Surrogate-model predictions

[estimated HSE06] cuprite Cu2O, Ta_Cu-Si_O associate: binding energy (positive if they attract) (between neutral defects) = 0.35 eV
[ML-HSE06] alpha-GaN, Sn_Ga-As_Ga associate: binding energy (positive if they attract) (As_Ga(+2) + Sn_Ga(+1) → As_Ga–Sn_Ga(+3)) = -0.9 eV
[ML-predicted HSE06] 2H-WS2, Re_W-Li_W associate: binding energy (positive if they attract) (Li_W(-1) + Re_W(+1) → Li_W–Re_W(0)) = 0.88 eV
[ML-predicted HSE06] cubic BN, C_i-Sn_B associate: binding energy (positive if they attract) (Fermi level at the conduction band's bottom) = 2.25 eV
[ML-predicted HSE06] β-Si3N4 (P63/m), K_i-Mg_Si associate: binding energy (positive if they attract) (Mg_Si(0) + K_i(+1) → Mg_Si–K_i(+1)) = 0.84 eV
[estimated HSE06] 2H-WSe2, Fe_i-Re_W associate: binding energy (positive if they attract) (between neutral defects) = 0.43 eV
[surrogate HSE06] zircon-type HfSiO4, Mo_Hf-Fe_Hf associate: binding energy (positive if they attract) (between neutral defects) = 2.15 eV
[ML-predicted HSE06] alpha-Al2O3, C_i-Si_Al associate: binding energy (positive if they attract) (Si_Al(+1) + C_i(+1) → Si_Al–C_i(+2)) = -0.07 eV
[ML-predicted HSE06] hexagonal GeO2, H_i-Mo_Ge associate: binding energy (positive if they attract) (between neutral defects) = 0.89 eV
[surrogate HSE06] monoclinic ZrO2 (P21/c), H_i-Sn_Zr associate: binding energy (positive if they attract) (between neutral defects) = 1.03 eV
[ML-predicted HSE06] c-In2O3, Li_i-Ca_In associate: binding energy (positive if they attract) (Fermi level at the conduction band's bottom) = 0.56 eV
[ML-HSE06] 3C-SiC (F-43m), Be on C's site next to interstitial H: binding energy (positive if they attract) (Be_C(-2) + H_i(+1) → Be_C–H_i(-1)) = 2.55 eV
[ML-predicted HSE06] diamond-cubic Ge (Fd-3m), S on Ge's site next to Te on Ge's site: binding energy (positive if they attract) (S_Ge(0) + Te_Ge(+2) → S_Ge–Te_Ge(+2)) = 1.47 eV
[surrogate HSE06] alpha-SnO (P4/nmm), Ga on Sn's site next to interstitial Mn: binding energy (positive if they attract) (Fermi level at the conduction band's bottom) = 0.82 eV
[ML-estimated HSE06] wurtzite AlN, Ta_Al-O_N associate: binding energy (positive if they attract) (O_N(0) + Ta_Al(0) → O_N–Ta_Al(0)) = 1.48 eV
[surrogate HSE06] ZB GaAs, F_i-Si_As associate: binding energy (positive if they attract) (Si_As(-1) + F_i(+1) → Si_As–F_i(0)) = 0.92 eV